TiPd$_4$Zn$_2$Pt in P4/mmm
functional: ML-r2SCAN
Im ε$_{inter}$ at ħω = 1.25 eV: 39.2

Ca$_3$Au in Pnma
functional: ML-r2SCAN
Im ε$_{inter}$ at ħω = 1.25 eV: 17.7

Ag$_2$NiRh in I-4m2
functional: ML-r2SCAN
Im ε$_{inter}$ at ħω = 1.25 eV: 35.2

Hf$_{17}$Cu$_2$Ni$_7$Ir$_7$ in R3
functional: ML-r2SCAN
Im ε$_{inter}$ at ħω = 1.25 eV: 33.8